Rough figures, taken from calculations and perturbed at random

According to approximate HSE06, the Te-Be pair (Te(As)–Be(Ga)) in CuAu-I ordered In0.5Ga0.5As (atomically ordered alloy) has an E_b for Be(Ga)^{-} + Te(As)^{+} → (Be(Ga)-Te(As))^{0} (> 0 is attractive) of 0.63 eV.
At the approximate HSE06 level, the vacancy-Cl pair (Va(Al)–Cl(O)) in alpha-aluminum oxide in R-3c (remark: Cl_O–v_Al can rearrange into a lower defect; v_Al can rearrange into a lower defect) shows an E_b for Cl(O)^{+} + Va(Al)^{2-} → (Cl(O)-Va(Al))^{-} (> 0 is attractive) of 3.11 eV.
According to approximate HSE06, the Si-C pair (Si(Hf)–C(O)) in polar orthorhombic hafnia in Pca21 has an ε(2+/+) − E_v of 3.32 eV.
At the approximate HSE06 level, Be on Si's site next to Mg on Si's site in 4H-SiC in P63mc shows an E_b for Be(Si)^{-} + Mg(Si)^{0} → (Be(Si)-Mg(Si))^{-} (> 0 is attractive) of 0.24 eV.
At the approximate HSE06 level, the Te-Si pair (Te(As)–Si(As)) in zinc-blende gallium(III) arsenide shows an E_b for Fermi energy at the conduction band edge (> 0 is attractive) of 0.12 eV.
At the approximate HSE06 level, the W-Sn pair (W(In)–Sn(Ga)) in IGZO in P2/m (atomically ordered alloy) (remark: Sn_Ga–W_In(+3) can rearrange into a lower defect) shows an E_b for Sn(Ga)^{+} + W(In)^{2+} → (Sn(Ga)-W(In))^{3+} (> 0 is attractive) of -0.76 eV.
According to approximate HSE06, the Si-C pair (Si(B)–C(B)) in h-boron nitride has an E_b for C(B)^{+} + Si(B)^{+} → (C(B)-Si(B))^{2+} (> 0 is attractive) of -0.54 eV.
At the approximate HSE06 level, the vacancy-Al pair (Va(O)–Al(Si)) in α-quartz silicon dioxide shows an E_b for Al(Si)^{-} + Va(O)^{0} → (Al(Si)-Va(O))^{-} (> 0 is attractive) of 0.17 eV.